Machine-learning estimates, not calculations

surrogate HSE06 hybrid DFT predicts that an indium–zirconium defect pair (In_Si–Zr_Si) in Si (remark: shallow levels aren't counted) has a transition level above valence band (+1/0) of 0.15 eV.
ML-predicted HSE06 hybrid DFT predicts that a copper–phosphorus defect pair (Cu_Hf–P_Hf) in polar orthorhombic HfO2 (No. 29) (remark: shallow levels aren't counted) has a transition level above valence band (+1/0) of 0.88 eV.
ML-HSE06 hybrid DFT predicts that a beryllium–molybdenum defect pair (Be_B–Mo_B) in c-BN (remark: shallow levels aren't counted) has a transition level above valence band (+1/0) of 2.66 eV.
estimated HSE06 hybrid DFT gives a tin–hydrogen defect pair (Sn_Al–H_i) in Al1 N1 (remark: shallow levels aren't counted) a transition level above valence band (+2/0) of 2.44 eV.
surrogate HSE06 hybrid DFT gives a hafnium–manganese defect pair (Hf_Ga–Mn_Ga) in Ga1 N1 (remark: shallow levels aren't counted) a transition level above valence band (+1/0) of 1.2 eV.
ML-HSE06 hybrid DFT gives an arsenic–iron defect pair (As_Si–Fe_i) in 3C-SiC (remark: shallow levels aren't counted) a transition level above valence band (+2/+1) of 1.4 eV.
surrogate HSE06 hybrid DFT predicts that an iron–indium defect pair (Fe_Zr–In_Zr) in monoclinic ZrO2 (remark: shallow levels aren't counted) has a transition level above valence band (-2/-3) of 3.55 eV.